Machine-learning estimates, not calculations

crystal, theory, remark, work of separation [J/m²]
Zr3Al3C5(0001) [P6_3/mmc]/InF3(0001) [R-3c] interface, estimated r2SCAN+rVV10, this method failed a lab check: work of separation, 2.8
Ti(0001) [P6_3/mmc]/Pd3Te2(021) [Cmcm] interface, estimated r2SCAN+rVV10, -, 3.7
P-3m1 TiSe2(0001) on P6/mmm NbB2(10-11), estimated r2SCAN+rVV10, -, 0.7
Cmcm HfGe2(001) on P-3m1 Sb2Te(0001), estimated r2SCAN+rVV10, -, 0.7
Hf2Te(001) [C2/m]/Cu(100) [Fm-3m] interface, estimated r2SCAN+rVV10, -, 1.8
Fm-3m Ag(100) on P4/nmm NdOCl(001), estimated r2SCAN+rVV10, this method failed a lab check: work of separation, 0.4
ScRh3(111) [Pm-3m]/PbI2(0001) [P6_3mc] [4H polytype] interface, estimated r2SCAN+rVV10, this method failed a lab check: work of separation, 0.7
Si(100) [Fd-3m]/BaCu2O2(001) [I4_1/amd] interface, estimated r2SCAN+rVV10, -, 2.3
WC(10-11) [P-6m2]/Fe3Al2Si4(010) [Cmcm] interface, estimated r2SCAN+rVV10, -, 4
R-3m B(01-12) on Fm-3m Tl2PtCl6(100), estimated r2SCAN+rVV10, -, 1.1
I4/mcm CuAl2(211) on Fm-3m KCl(100), estimated r2SCAN+rVV10, this method failed a lab check: work of separation, 0.3
Ir(111) on NiSi2(110) (fluorite structure), estimated r2SCAN+rVV10, "this method has passed no lab check, and failed one on pairs that react", 4.3